Surrogate-model predictions

Calculations on the C–Mg complex (CS–MgMo) in molybdenite (molybdenum disulphide) (space group P63/mmc, No. 194) with ML-predicted hybrid DFT (HSE06) yield a pair binding energy for EF at the VBM (positive = bound) of 1.37 eV. Calculations on the Cl–K complex (Cl_{N}–K_{i}) in α-gallium nitride with estimated hybrid DFT (HSE06) (remark: shallow levels aren't counted) yield a (3+/+) transition level below the conduction band of 0.66 eV. Calculations on diffusion of interstitial Ni in ordered zinc-blende Si0.5Ge0.5 (space group F-43m, No. 216) (neutral charge state) with estimated DFT (r2SCAN) yield a migration barrier of 0.44 eV. With surrogate hybrid DFT (HSE06), we obtain for the Cl–N complex (Cl_{i}–N_{i}) in cubic indium phosphide (space group F-43m, No. 216) a pair binding energy for EF at the CBM (positive = bound) of 0.36 eV. Calculations on the Ga–Fe complex (Ga_{W}–Fe_{i}) in tungstenite (tungsten disulfide) (space group P63/mmc, No. 194) with ML-estimated hybrid DFT (HSE06) (remark: shallow levels aren't counted) yield a (0/-) acceptor level below the conduction band of 1.34 eV. With ML-estimated DFT (r2SCAN), we obtain for diffusion of interstitial As in anatase titanium dioxide (space group I41/amd, No. 141) (3+ charge state) a migration barrier of 1.38 eV. Calculations on the I–S complex (IP–SP) in 3C-gallium phosphide with ML-predicted hybrid DFT (HSE06) yield a pair binding energy for EF at midgap (positive = bound) of -0.62 eV. With ML-estimated hybrid DFT (HSE06), we obtain for the C–Hf complex (CO–HfSi) in sinoite (disilicon dinitride oxide) (remark: shallow levels aren't counted) a (+/0) donor level above the valence band of 1.42 eV. Calculations on the Ba–H complex (Ba_{Hf}–H_{i}) in o-hafnia (space group Pca21, No. 29) with estimated hybrid DFT (HSE06) yield a pair binding energy for (Ba_{Hf}-H_{i})•• formed from Ba_{Hf}• + H_{i}• (positive = bound) of 0.24 eV. With ML-estimated DFT (r2SCAN), we obtain for Te migration by the vacancy mechanism in SiO2 (space group P3221) (α-quartz, on O's site, paired with a vacancy of O, charge +2) a migration barrier of 4.12 eV. Calculations on Ba on Zr's site next to interstitial Mn in monoclinic ZrO2 (space group P21/c) with estimated hybrid DFT (HSE06) (remark: shallow levels aren't counted) yield a (3+/2+) triple donor level above the valence band of 0.73 eV. With ML-hybrid DFT (HSE06), we obtain for the vacancy–Fe complex (V_{Zr}–Fe_{i}) in monoclinic ordered Hf0.5Zr0.5O2 (space group Pc, No. 7) (alloy with ordered site occupancy) (remark: shallow levels aren't counted) a (2-/3-) triple acceptor level above the valence band of 3.72 eV. With surrogate hybrid DFT (HSE06), we obtain for diffusion of the I_{Se}-V_{Se} complex in zinc-blende ZnSe (space group F-43m, No. 216) (1+ charge state) a migration barrier of 2.42 eV. With ML-estimated hybrid DFT (HSE06), we obtain for the Ca–N complex (CaIn–NO) in bixbyite indium(III) oxide a pair binding energy for (Ca_{In}-N_{O})•••• formed from Ca_{In}× + N_{O}•••• (positive = bound) of 2.26 eV. Calculations on the Ag–Si complex (Ag_{Si}–Si_{i}) in c-silicon with ML-hybrid DFT (HSE06) (remark: shallow levels aren't counted) yield a (0/-) acceptor level above the valence band of 1.04 eV. With surrogate hybrid DFT (HSE06), we obtain for Zn on Si's site next to interstitial H in 4H-SiC (space group P63mc) a pair binding energy for neutral pair from neutral constituents (positive = bound) of 3.57 eV. Calculations on the C–Na complex (CGa–NaGa) in ZB gallium arsenide with surrogate hybrid DFT (HSE06) yield a pair binding energy for neutral pair from neutral constituents (positive = bound) of 2.16 eV. Calculations on the As–vacancy complex (AsO–VO) in β-gallium(III) oxide with ML-predicted hybrid DFT (HSE06) yield a pair binding energy for (As_{O}-V_{O})• formed from As_{O}′ + V_{O}•• (positive = bound) of 1.81 eV. Calculations on the Fe–S complex (FeGe–SO) in rutile germania (space group P42/mnm, No. 136) with ML-predicted hybrid DFT (HSE06) yield a pair binding energy for (Fe_{Ge}-S_{O})× formed from Fe_{Ge}× + S_{O}× (positive = bound) of 0.7 eV. Calculations on F on O's site next to interstitial N in HfSiO4 (space group I41/amd) with estimated hybrid DFT (HSE06) yield a pair binding energy for (F_{O}-N_{i})•• formed from F_{O}• + N_{i}• (positive = bound) of -0.08 eV. With surrogate hybrid DFT (HSE06), we obtain for the S–Cu complex (S_{O}–Cu_{i}) in alpha-aluminum oxide a pair binding energy for neutral pair from neutral constituents (positive = bound) of 0.75 eV. With ML-estimated hybrid DFT (HSE06), we obtain for the C–F complex (CB–FN) in c-boron nitride a pair binding energy for (C_{B}-F_{N})••• formed from C_{B}• + F_{N}•• (positive = bound) of -1.74 eV. Calculations on the N–Co complex (N_{O}–Co_{i}) in hexagonal lanthana with ML-predicted hybrid DFT (HSE06) yield a pair binding energy for (N_{O}-Co_{i})′ formed from N_{O}′ + Co_{i}× (positive = bound) of 0.32 eV. Calculations on the Al–In complex (AlGe–InGe) in germanium-I with ML-estimated hybrid DFT (HSE06) (remark: shallow levels aren't counted) yield a (-/2-) double acceptor level above the valence band of 0.37 eV. With surrogate hybrid DFT (HSE06), we obtain for the Zn–Fe complex (Zn_{Y}–Fe_{i}) in cubic yttria a pair binding energy for (Zn_{Y}-Fe_{i})′ formed from Zn_{Y}′ + Fe_{i}× (positive = bound) of 0.68 eV. With estimated hybrid DFT (HSE06), we obtain for silver at the beryllium position complexed with a lithium interstitial defect in wurtzite BeO (remark: shallow levels aren't counted) a (2+/+) double donor level below the conduction band of 9.32 eV. Calculations on diffusion of interstitial Au in fluorite-type calcium fluoride (space group Fm-3m, No. 225) (3+ charge state) with estimated DFT (r2SCAN) yield a migration barrier of 2.2 eV. With ML-predicted hybrid DFT (HSE06), we obtain for a pair made of S replacing N and an interstitial vanadium atom in 2H-aluminum nitride a pair binding energy for neutral pair from neutral constituents (positive = bound) of 1.06 eV. With ML-predicted hybrid DFT (HSE06), we obtain for the Al–vacancy complex (AlSc–VSc) in cubic scandia (remark: shallow levels aren't counted) a (+/0) donor level above the valence band of 1.04 eV. With surrogate hybrid DFT (HSE06), we obtain for the Ti–vacancy complex (TiZr–VZr) in tetragonal zirconium silicate (ZrSiO4) (space group I41/amd, No. 141) a pair binding energy for EF at midgap (positive = bound) of 0.35 eV.